Surrogate-model predictions

ML-HSE06 gives Ga on Hf's site next to interstitial O in Hf0.5Zr0.5O2 in hafnia's polar orthorhombic form, with Hf and Zr in alternate (001) planes (remark: shallow levels aren't counted) a transition level above valence band (-3/-5) of 5.36 eV.

ML-HSE06 gives the nearest-neighbour configuration of substitutional Fe on the Zn site and the S-on-O substitution in wurtzite ZnO (P63mc) (remark: shallow levels aren't counted) a (+1/0) level measured from the valence band maximum of 1.81 eV.

ML-estimated HSE06 predicts that a complex of Na on the Ga sublattice and K occupying one Ga site at nearest-neighbour separation in wurtzite GaN (P63mc) has a binding energy (positive if they attract) (K_Ga(0) + Na_Ga(-2) → K_Ga–Na_Ga(-2)) of 0.8 eV.

ML-predicted HSE06 predicts that F on O's site next to Nb on Hf's site in monoclinic HfO2 (P21/c) (remark: shallow levels aren't counted) has a ε(+2/+1) − E_V of 3.39 eV.